# Machine-learning estimates for materials that may not exist

1. orthorhombic Cu2NiF6 (space group Pnnm): ML-DFT (r2SCAN) isochoric specific heat capacity (298 K) 0.636 J/(g K)
2. C14H15BrClN3O3 (space group P-1): ML-r2SCAN+SOC band gap E_g including spin-orbit coupling (r2SCAN) 2.36 eV
3. Ca3AsN (space group Pnma): ML-r2SCAN+rVV10 energy separation to the next conduction band 0.01 eV
4. Gd4SiGeO10 (space group Pm): ML-DFT (r2SCAN) bulk/shear modulus ratio 2.33
5. Nd2Zn3Ge (space group P63/mmc): ML-DFT (r2SCAN) absorption cross section per particle volume (C_abs/V) for a small sphere immersed in water, 400 to 700 nm 15.2 μm²/μm³
6. rhombohedral ScSnSe3 (space group R-3): ML-r2SCAN+rVV10 and r2SCAN absolute infrared intensity of the most intense band 913 km/mol
7. CrOBr (space group Pmmn): ML-r2SCAN+U+rVV10 vibrational free energy F_vib at T = 200 K 40.5 meV/atom
8. tetragonal PdCuZn4 (space group I-42m): ML-DFT (r2SCAN) volume dependence of the magnetic moment, ∂ln m/∂ln V 0.97